Machine-learning estimates, not calculations

estimated r2SCAN+rVV10 gives Im-3m Li(110) with a Pnma NiSi(001) overlayer a work of separation of 2.5 J/m². estimated r2SCAN+rVV10 predicts that P6/mmm TiB2(0001) on Pm-3m PrB6(111) has a work of separation of 4.3 J/m². estimated r2SCAN+rVV10 predicts that the Be(0001)/N-terminated Ti3AlN(111) interface (remark: this method has passed no lab check, and failed one on pairs that react) has a work of separation of 3.2 J/m². estimated r2SCAN+rVV10 predicts that P21/c Ba3As14(010) with a P63/mmc CrSb(10-10) overlayer (remark: this method failed a lab check: work of separation) has a work of separation of 0.7 J/m². estimated r2SCAN+rVV10 predicts that Pnnm CuSe2(010) with an I4/mmm Y2BiO2(103) overlayer has a work of separation of 0.8 J/m². estimated r2SCAN+rVV10 gives C2/c Ta2O5(100) with a F-43m SiC(110) overlayer a work of separation of 1.9 J/m². estimated r2SCAN+rVV10 gives Pnma TiSi(210) with a C2/m TaSb2(001) overlayer a work of separation of 2.7 J/m². estimated r2SCAN+rVV10 predicts that Pm-3m NbO(110) with a Fm-3m Pd(100) overlayer has a work of separation of 2.9 J/m². estimated r2SCAN+rVV10 gives Fm-3m NaBr(110) on Amm2 BaTiO3(100) a work of separation of 0.8 J/m². estimated r2SCAN+rVV10 predicts that I41/amd YSi2(103) with an I4/mcm Ta2Ni(101) overlayer has a work of separation of 4.1 J/m². estimated r2SCAN+rVV10 predicts that R-3 BaSnF6(10-10) with an I23 Bi12SiO20(100) overlayer has a work of separation of 0.5 J/m². estimated r2SCAN+rVV10 predicts that Pn-3m Ag2O(100) with a F-43m CuCl(100) overlayer has a work of separation of 1.3 J/m². estimated r2SCAN+rVV10 predicts that P4/nmm AgLaOS(001) with a Fm-3m Al(111) overlayer (remark: this method failed a lab check: work of separation) has a work of separation of 1.6 J/m². estimated r2SCAN+rVV10 predicts that Fm-3m Rb2O(111) with a Fd-3m Bi2Ir2O7(111) overlayer (remark: this method failed a lab check: work of separation) has a work of separation of 0.8 J/m². estimated r2SCAN+rVV10 gives R-3m Cs2O(0001) with a P2/c LuTaO4(010) overlayer a work of separation of 0.4 J/m². estimated r2SCAN+rVV10 predicts that Fdd2 PtF4(010) with a P63/mmc MoTe2(0001) overlayer has a work of separation of 0.6 J/m². estimated r2SCAN+rVV10 gives I222 Ag2BaSnS4(010) with a F-43m ZnSe(111)A overlayer a work of separation of 0.8 J/m². estimated r2SCAN+rVV10 gives P4/mmm CoPt(100) with a Fm-3m ScB12(110) overlayer a work of separation of 4.9 J/m². estimated r2SCAN+rVV10 gives I41md NbAs(101) with a P21/m TaSe3(10-1) overlayer a work of separation of 1.4 J/m². estimated r2SCAN+rVV10 gives Fm-3m SrF2(111) with a Pm-3m VTc(111) overlayer (remark: this method failed a lab check: work of separation) a work of separation of 1.7 J/m². estimated r2SCAN+rVV10 predicts that Fm-3m ScSb(100) on Pbam PbZrO3(001) (remark: this method failed a lab check: work of separation) has a work of separation of 1.3 J/m². estimated r2SCAN+rVV10 predicts that P-43n Ag3PO4(110) on Cmc21 BaZnF4(010) has a work of separation of 0.6 J/m². estimated r2SCAN+rVV10 gives the Ti(0001)/PbO(001) interface (remark: this method failed a lab check: a work of adhesion's change between two substrates) a work of separation of 0.9 J/m². estimated r2SCAN+rVV10 predicts that Cmc21 Rb2Se3(110) with a Pnma NiSi(001) overlayer (remark: this method failed a lab check: work of separation) has a work of separation of 0.7 J/m². estimated r2SCAN+rVV10 gives Pnma SrCaSn(100) with a P-6m2 MoP(10-10) overlayer (remark: this method failed a lab check: work of separation) a work of separation of 1.5 J/m². estimated r2SCAN+rVV10 gives Fm-3m ScS(100) with a Fd-3m LaNi2(100) overlayer a work of separation of 1.8 J/m². estimated r2SCAN+rVV10 predicts that P4/mmm FeNi(101) on Pm-3n Mo3Si(100) has a work of separation of 4.4 J/m². estimated r2SCAN+rVV10 gives P4/mbm Ta3B2(111) with a P6/mmm ThIr5(10-10) overlayer a work of separation of 6.1 J/m². estimated r2SCAN+rVV10 gives P21/c SrNb2O6(011) with a P4/mmm TiAl(110) overlayer (remark: this method failed a lab check: work of separation) a work of separation of 1 J/m². estimated r2SCAN+rVV10 predicts that Pnma IrGe(001) on P3221 SiO2(10-10) (remark: this method failed a lab check: work of separation) has a work of separation of 1.9 J/m². estimated r2SCAN+rVV10 gives P63/mmc C(0001) with a P6222 NbSi2(10-10) overlayer a work of separation of 0.8 J/m². estimated r2SCAN+rVV10 gives P2/c NiWO4(120) with a P-3m1 Cs2PtC2(10-10) overlayer a work of separation of 0.9 J/m².